Surrogate-model predictions

I4/mmm VNi3(112) on Pm-3m Ti3AlN(100) was studied in ML-r2SCAN+rVV10, where its interface separation energy equals 4.05 J/m². Within ML-r2SCAN+rVV10, hexagonal NiSb(0001) covered by cubic YZn(110) is found to have an interface separation energy of 3.3 J/m². Within ML-r2SCAN+rVV10, a film of Ce(111) on YVO4(100) (remark: this method failed a lab check: a work of adhesion's change between two substrates) is found to have a work of interfacial separation per unit area of 1.76 J/m². Within ML-r2SCAN+rVV10, a film of CuZn(110) on NaF(110) (remark: this method failed a lab check: a work of adhesion's change between two substrates) is found to have a work of interfacial separation per unit area of 0.56 J/m². body-centered tetragonal In(110) covered by L12 Ni3Si(110) was studied in ML-r2SCAN+rVV10, where its interface separation energy equals 3.14 J/m². rhombohedral Bi4Se3(0001) covered by trigonal Sc2C(0001) was studied in ML-r2SCAN+rVV10, where its interface separation energy equals 2.6 J/m². Within ML-r2SCAN+rVV10, monoclinic Ga4GeO8(20-1) covered by cubic ScAl3(111) (remark: this method failed a lab check: work of separation) is found to have an interface separation energy of 1.13 J/m². Within ML-r2SCAN+rVV10, Pm-3m LaPd3(110) on R-3m Ba3Nb2O8(0001) (remark: this method failed a lab check: work of separation) is found to have an interface separation energy of 1.01 J/m². Fm-3m Co2MnGe(110) on Fm-3m Fe3Al(100) was studied in ML-r2SCAN+rVV10, where its interface separation energy equals 4.42 J/m². Within ML-r2SCAN+rVV10, Pnma IrGe(001) on Im-3m Mo(110) is found to have an interface separation energy of 4.26 J/m². tetragonal WSi2(001) covered by orthorhombic SrNbO3(100) was studied in ML-r2SCAN+rVV10, where its interface separation energy equals 2.63 J/m². Within ML-r2SCAN+rVV10, cubic ScSb(100) covered by hexagonal YCu5(10-10) is found to have an interface separation energy of 1.7 J/m².